Estimates, from a fitted model

# ML-estimated highest optical phonon frequency [wavenumbers]
Cd<sub>0.3</sub>Fe<sub>0.7</sub>CO<sub>3</sub>: 1476
orthorhombic Mn<sub>3</sub>SrAs<sub>3</sub>O<sub>12</sub> (#74): 897
Ir<sub>0.53</sub>Mn<sub>0.47</sub>: 237
K2Sr(CO3)2: 1421
KLiCaGe<sub>4</sub>O<sub>10</sub>: 935
Ta<sub>9</sub>Mo<sub>5</sub>C<sub>2</sub>I<sub>30</sub>: 438
Li<sub>6</sub>Co<sub>6</sub>Te<sub>6</sub>As<sub>2</sub>O<sub>11</sub>: 711
YbIn<sub>2</sub>P<sub>2</sub>: 290
Mn<sub>2</sub>Si: 417
NdGa3Au4O12: 728
CeCrSi2O: 535
FeInF6: 623
MnSbS3: 333
Gd<sub>0.9</sub>Y<sub>0.1</sub>: 124
CrRbS<sub>2</sub>: 346
YGa<sub>3</sub>N<sub>3.9</sub>B<sub>0.1</sub>O<sub>12</sub>: 1419
Ge<sub>0.81</sub>Sn<sub>0.19</sub>: 280
CaMn<sub>0.7</sub>Pt<sub>0.3</sub>O<sub>3</sub>: 714
Rb<sub>3</sub>ScI<sub>6</sub>: 198
Be<sub>0.8</sub>Ga<sub>0.2</sub>Br<sub>2</sub>: 630
Bi<sub>2</sub>Te<sub>4</sub>Zn: 152
KBeP: 664
cubic LiAl<sub>2</sub> (#225): 361
Ta2Zn4O9: 811